* SrZrN<sub>2</sub>(10-14) (R-3m) grown on PtS(110) (P4<sub>2</sub>/mmc): ML-r2SCAN+rVV10 (remark: this method failed a lab check) work of interfacial separation 1.4 J/m2
* Mg<sub>3</sub>CdGa<sub>8</sub>O<sub>16</sub> (space group P1): ML-DFT-r2SCAN (remark: without LO-TO splitting) highest Γ-point phonon frequency 711 cm-1
* a-Ge<sub>0.51</sub>B<sub>0.49</sub>O<sub>1.755</sub>: ML-r2SCAN with HSE06's shift (remark: a learned potential made the glass; this method failed a lab check) predicted band gap energy by the Tauc method 5.8 eV
* a-P<sub>69</sub>Si<sub>31</sub> (2.406 g/cc): ML-r2SCAN+rVV10 (remark: a learned potential made the glass) ΔE<sub>f</sub> 0.1 eV/atom
* Cu<sub>2</sub>MgSnS<sub>4</sub> (copper magnesium tin sulfide) (space group I-42m), point defect Al<sub>Sn</sub>, under the most favorable growth conditions for the defect: ML-r2SCAN with HSE06 band edges (remark: further charges may be stable) E<sub>form</sub> (E<sub>F</sub> at midgap) 0.4 eV
* Sr<sub>3</sub>Sm<sub>4</sub>O<sub>9</sub> (space group P2<sub>1</sub>): ML-DFT-r2SCAN elastic shear modulus 52 GPa
* LaHgGa (space group R-3): ML-DFT-r2SCAN intraband plasma frequency 1.6 eV
* AsHg<sub>4</sub>S<sub>8</sub> (space group F-43m), point defect V<sub>S</sub> (q = 0), μ_S at the S-rich limit: ML-DFT-r2SCAN defect formation enthalpy ΔH<sub>f</sub> -0.3 eV